Surrogate-model predictions

| compound | symmetry | system | theory | result |
|---|---|---|---|---|
| baddeleyite-type HfO2 | - | Ba on Hf's site next to interstitial Cr | ML-predicted HSE06 | binding energy (positive if they attract) (Ba_Hf(-2) + Cr_i(+3) → Ba_Hf–Cr_i(+1)) 2.03 eV |
| rhombohedral LaAlO3 | - | F in place of one O atom paired with Ge in place of one La atom | ML-HSE06 | charge-neutral pair binding energy 2.58 eV |
| alpha-quartz SiO2 | P3221 | interstitial F next to a Li_i interstitial | ML-estimated HSE06 | binding energy (positive if they attract) (F_i(-1) + Li_i(+1) → F_i–Li_i(0)) 1.49 eV |
| Si2N2O | Cmc21 | Ba_Si substitution next to Ge substituting for Si | ML-estimated HSE06 | pair binding energy (Ba_Si(-1) + Ge_Si(0) → Ba_Si–Ge_Si(-1)) 0.29 eV |
| monoclinic Ga2O3 | - | arsenic substituting for oxygen next to calcium replacing a gallium atom | ML-estimated HSE06 | defect-pair binding energy for As_O(+1) + Ca_Ga(-1) → As_O–Ca_Ga(0) 0.43 eV |
| tungstenite (WS2) | P63/mmc | complex of P substituting for W and Si on the W site | ML-estimated HSE06 | binding energy (positive if they attract) (P_W(-1) + Si_W(-2) → P_W–Si_W(-3)) -0.79 eV |
| HfZrO4 | Pc | La on Zr's site next to interstitial Li, an ordered alloy | ML-estimated HSE06 | fixed-charge binding energy for La_Zr(-1) + Li_i(-1) + e⁻ → La_Zr–Li_i(-3) 0.32 eV |
| CuAu-I ordered InGaAs2 | - | nearest-neighbor pair of an O_As substitution and Mg on the Ga site, an ordered alloy | estimated HSE06 | neutral complex dissociation energy 1.83 eV |
| diamond cubic Si | Fd-3m | nearest-neighbour configuration of Ag at a site normally held by Si and one Be atom in an interstitial position | ML-HSE06 | neutral binding energy 1.58 eV |
| InGaZnO4 | P2/m | Zn atom occupying a Ga site beside Sc at an In site, an ordered alloy | ML-estimated HSE06 | binding energy for E_F pinned at the valence band's top 0.08 eV |
| cubic Y2O3 | Ia-3 | nearest-neighbour pair of a single Si atom replacing Y and one Co atom in an interstitial position | ML-estimated HSE06 | charge-conserving binding energy for Si_Y(-2) + Co_i(-1) → Si_Y–Co_i(-3) 1.49 eV |
| wurtzite ZnO | P63mc | one Fe atom in place of a host Zn atom immediately neighbouring Si substituting for Zn | ML-predicted HSE06 | binding energy when E_F lies at the valence band's top -0.99 eV |